Properties predicted by machine learning for materials that may not exist (not calculations):

Rb2MgGeS4 (space group I-42m) | ML-r2SCAN+SOC | conduction-band spin-splitting coefficient α: 0.047 eV Å
Zn5Si8Hg3As4P12 (space group Ima2) | ML-r2SCAN+SOC | conduction-band spin-splitting coefficient α: 0.098 eV Å
GeCl3 (space group C2/m, monoclinic) | ML-r2SCAN+SOC | conduction-band spin-splitting coefficient α: 0.000 eV Å
K2Zn3S4 (space group Ibam, orthorhombic) | ML-r2SCAN+SOC | conduction-band spin-splitting coefficient α: 0.000 eV Å
K3NaZn2H8 (space group P-3m1, trigonal) | ML-r2SCAN+SOC | conduction-band spin-splitting coefficient α: 0.000 eV Å
Zn2PdO4 (space group Imma, orthorhombic) | ML-r2SCAN+SOC | conduction-band spin-splitting coefficient α: 0.000 eV Å
HfAl8Ni7F42 (space group Pbca) | ML-r2SCAN+SOC | conduction-band spin-splitting coefficient α: 0.000 eV Å
TlAlCl6 (space group P21212, orthorhombic) | ML-r2SCAN+SOC | conduction-band spin-splitting coefficient α: 0.061 eV Å
C13H18BrNO2 (space group P-1) | ML-r2SCAN+SOC | conduction-band spin-splitting coefficient α: 0.000 eV Å
RaB4O6F2 (space group P-1, triclinic) | ML-r2SCAN+SOC | conduction-band spin-splitting coefficient α: 0.000 eV Å
C4H10FNO (space group P21/c, monoclinic) | ML-r2SCAN+SOC | conduction-band spin-splitting coefficient α: 0.000 eV Å
C6H6ClBrO2 (space group P21/m, monoclinic) | ML-r2SCAN+SOC | conduction-band spin-splitting coefficient α: 0.000 eV Å